Within ML-DFT-r2SCAN, a PdAu$_{3}$Zn$_{4}$(610) slab in No. 51 is found to have an E$_{surf}$ of 1.00 J/m². 1L-SnS/IrO$_{2}$ (110) was studied in ML-r²SCAN+rVV10 with HSE06 band edges (remark: this method failed a lab check), where its electron injection barrier equals 1.14 eV. NaMoP$_{2}$W$_{3}$O$_{15}$ in No. 1 was studied in ML-r²SCAN+U and HSE06, where its ε(0) equals 13.9. Within ML-DFT-HSE06, substitutional boron on the sulfur site in PrTm$_{3}$S$_{6}$ in No. 11 (remark: further charges may be stable; 4f levels left out) is found to have a (+/0) thermodynamic transition level above the valence band edge of 1.23 eV. Within ML-DFT-r2SCAN, Sr$_{2}$MgAu$_{4}$Ga$_{3}$ in No. 115 is found to have a K$_{0}$ of 72 GPa. the GaN (0001)–CoAl interface was studied in ML-DFT-r2SCAN, where its areal energy density of the interface equals 1.31 J/m². A neutral vacancy on the sulfur sublattice in Gd$_{5}$SiS$_{4}$ in No. 87 (sulfur-rich environment) was studied in ML-DFT-r2SCAN, where its ΔE$_{f}$ equals 4.96 eV. a Ca$_{2}$In$_{4}$Ga$_{3}$(101) slab in No. 64 was studied in ML-BEEF-vdW, on RPBE's structures, where its E$_{ads}$ of CH$_{3}$ (BEEF-vdW) equals 0.69 eV. IrRuAg4 in I422 was studied in ML-DFT-r2SCAN, where its modulus of rigidity (G) equals 51 GPa. Within ML-r²SCAN+rVV10, C$_{15}$H$_{13}$ZrO$_{5}$Se in No. 2 is found to have an electron effective mass m* of 7.1 m_e. Within ML-DFT-r2SCAN, amorphous SiO$_{2}$ covered by Ta$_{3}$Al (remark: a learned potential made the glass) is found to have an unrelaxed work of separation of 1.64 J/m². Interstitial Ba in BaH2 in Pnma (in the growth that favours it most) was studied in ML-r²SCAN with HSE06 band edges (remark: further charges may be stable), where its defect formation energy with E$_{F}$ halfway between the VBM and CBM equals 2.35 eV.